Ni(111) bonded to Nb-ended NbB2(0001) was studied in ML-r2SCAN+rVV10 (remark: this method failed a lab check), where its W_sep equals 5.42 J m-2. Within ML-r2SCAN+rVV10, Cd(0001) bonded to Sc-ended ScB2(11−21) (remark: this method failed a lab check) is found to have a W_sep of 1.63 J m-2. Al3Sc(111) bonded to polar orthorhombic hafnia-structured HfO2(100) was studied in ML-r2SCAN+rVV10 (remark: this method failed a lab check), where its W_sep equals 1.43 J m-2. Re(0001) bonded to BeAl2O4(100) was studied in ML-r2SCAN+rVV10 (remark: this method failed a lab check), where its W_sep equals 1.69 J m-2. Sn(100) bonded to LaAlO3(10−14) was studied in ML-r2SCAN+rVV10 (remark: this method failed a lab check), where its W_sep equals 0.75 J m-2. NiAl(110) bonded to Pd2Si(10−11) was studied in ML-r2SCAN+rVV10 (remark: this method failed a lab check), where its W_sep equals 2.71 J m-2. Within ML-r2SCAN+rVV10, Ca(111) bonded to Ti-ended Ti2GaC(0001) (remark: this method failed a lab check) is found to have a W_sep of 2.19 J m-2. Mo(110) bonded to baddeleyite-structured ZrO2(001) was studied in ML-r2SCAN+rVV10 (remark: this method failed a lab check), where its W_sep equals 2.19 J m-2.